Estimated by a model fitted to DFT

Q: What does surrogate r2SCAN+rVV10 give for a cubic V$_{3}$Ge(100)/cubic NaF(100) junction (remark: this method failed a lab check: work of separation)?
A: The work of separation per unit area is 0.91 J m⁻².

Q: What does surrogate r2SCAN+rVV10 give for a cubic ZrRh$_{3}$(110)/monoclinic Al$_{2}$O$_{3}$(100) junction (remark: this method failed a lab check: work of separation)?
A: The work of separation per unit area is 1.31 J m⁻².

Q: What does surrogate r2SCAN+rVV10 give for a film of Be(0001) on TaC(110) (remark: this method has passed no lab check, and failed one on pairs that react)?
A: The interface separation energy is 3.96 J m⁻².

Task: estimate the surrogate r2SCAN+rVV10 result for a tetragonal NbGa$_{3}$(112)/cubic LaN(100) junction (remark: this method failed a lab check: work of separation).
Answer: work of separation per unit area 1.87 J m⁻²

Q: What does surrogate r2SCAN+rVV10 give for a tetragonal FePd(101)/rhombohedral NaLuS$_{2}$(0001) junction (remark: this method failed a lab check: work of separation)?
A: The work of separation per unit area is 0.62 J m⁻².

Q: What does surrogate r2SCAN+rVV10 give for a tetragonal Hf$_{2}$Si(001)/cubic HfPdSn(100) junction (remark: this method failed a lab check: work of separation)?
A: The work of separation per unit area is 3.28 J m⁻².

Q: What does surrogate r2SCAN+rVV10 give for a cubic Y$_{2}$C$_{3}$(100)/cubic ZnTe(100) junction (remark: this method failed a lab check: work of separation)?
A: The work of separation per unit area is 1.59 J m⁻².

Q: What does surrogate r2SCAN+rVV10 give for an orthorhombic RuB$_{2}$(110)/cubic LaRu$_{2}$(100) junction?
A: The work of separation per unit area is 3.73 J m⁻².

Q: What does surrogate r2SCAN+rVV10 give for Pnma ZrGe(001) on Fm-3m Rh2P(110)?
A: The work of separation per unit area is 2.87 J m⁻².

Task: estimate the surrogate r2SCAN+rVV10 result for a cubic NbRh$_{3}$(111)/cubic Nb(110) junction.
Answer: work of separation per unit area 4.96 J m⁻²

Task: estimate the surrogate r2SCAN+rVV10 result for a monoclinic MoO$_{2}$(010)/trigonal Ta$_{2}$N(11-2-1) junction.
Answer: work of separation per unit area 3.06 J m⁻²

Q: What does surrogate r2SCAN+rVV10 give for Fd-3m ScNi2(111) on Cmcm Hf3AlN(001)?
A: The work of separation per unit area is 3.95 J m⁻².

Q: What does surrogate r2SCAN+rVV10 give for Fm-3m Ir(100) on I4/mcm Ir3Si(001)?
A: The work of separation per unit area is 6.25 J m⁻².

Q: What does surrogate r2SCAN+rVV10 give for an orthorhombic ScGe$_{2}$(001)/tetragonal CaHBr(001) junction (remark: this method failed a lab check: work of separation)?
A: The work of separation per unit area is 0.35 J m⁻².

Q: What does surrogate r2SCAN+rVV10 give for P6/mmm SrPd5(10-10) on P63/mmc PdTe(10-10)?
A: The work of separation per unit area is 2.22 J m⁻².

Task: estimate the surrogate r2SCAN+rVV10 result for a monoclinic Nb$_{2}$O$_{5}$(100)/trigonal GeO$_{2}$(10-10) junction.
Answer: work of separation per unit area 2.69 J m⁻²

Task: estimate the surrogate r2SCAN+rVV10 result for an orthorhombic CuSe$_{2}$(001)/trigonal Ti$_{3}$O(0001) junction.
Answer: work of separation per unit area 4.18 J m⁻²

Q: What does surrogate r2SCAN+rVV10 give for a TiO$_{2}$(101) (P4$_{2}$/mnm)/rhombohedral CsICl$_{2}$(01-12) junction?
A: The work of separation per unit area is 0.37 J m⁻².

Task: estimate the surrogate r2SCAN+rVV10 result for Pnma GdScO3(001) on Cmc21 Sr2Nb2O7(010).
Answer: work of separation per unit area 1.53 J m⁻²

Q: What does surrogate r2SCAN+rVV10 give for a tetragonal Ba$_{2}$Nb$_{5}$O$_{9}$(001)/rhombohedral Ni$_{3}$S$_{2}$(10-11) junction?
A: The work of separation per unit area is 1.66 J m⁻².

Q: What does surrogate r2SCAN+rVV10 give for a tetragonal Sr$_{2}$Nb$_{5}$O$_{9}$(001)/cubic MgO(100) junction (remark: this method failed a lab check: work of separation)?
A: The work of separation per unit area is 1.86 J m⁻².

Q: What does surrogate r2SCAN+rVV10 give for an orthorhombic ScSi(111)/tetragonal Mo$_{2}$N(001) junction?
A: The work of separation per unit area is 3 J m⁻².

Q: What does surrogate r2SCAN+rVV10 give for a tetragonal BaSe$_{3}$(001)/tetragonal NiSi$_{3}$P$_{4}$(100) junction?
A: The work of separation per unit area is 0.88 J m⁻².

Q: What does surrogate r2SCAN+rVV10 give for Pm-3n W(111) on P42/mnm Ti2N(110)?
A: The work of separation per unit area is 5.36 J m⁻².